ML-estimated E_g (KPr0.03La4.97C2Cl10): 3.9 electron volts
LiB2.91Br0.09, ML-estimated fundamental gap: 2.23 eV (RT)
CrSb0.7P0.3Se3 -> ML-estimated energy gap: 0.68 eV
Regarding Ca3In2P4, its ML-estimated band gap is 1.7 eV.
It is well established that the ML-estimated band gap of Cd3S4Ta is 2.30 electron-volts.
It is well established that the ML-estimated fundamental band gap of Y2Tc2O7 is 1.3 electron volts.
The ML-estimated band gap of YMoN3 equals 1.8 eV.
The room-temperature ML-estimated band gap of EuHg0.8Mg0.2SnS4 comes to 2.50 eV.